Estimates, from a fitted model

For each compound: ML-estimated heat of formation [eV/atom]; ML-estimated heat conductivity [W/(m K)]; ML-estimated highest Γ-point phonon frequency [THz]
Au3Sr: -0.50 34.4 4.5
AuI6LiSn: -0.52 0.501 8.6
CoB0.1752As2.7448: -0.25 6.6 13
Cl6ErK2Na: -2.42 1.12 8.6
NiS3Zr: -1.24 3.00 11
Fe5Sn3: -0.03 7.7 7.7
Ge3Ni: -0.15 28.7 8.0
Cl4Cs2I2Te: -1.26 0.435 7.9
P4/nmm BrCdH: -0.49 1.26 40
Pd3Zr5: -0.53 13.3 6.7
F3I: -1.33 1.14 18
Tm0.03Zr0.97H1.96: -0.58 24.2 42
Na2NiO16Re4: -1.72 2.17 30
Fe7NdO15Zn3: -1.95 4.99 21
B6P0.21As0.79: -0.27 47.7 31
orthorhombic V0.5Mo0.5S1.043 (Pnma): -0.95 4.76 13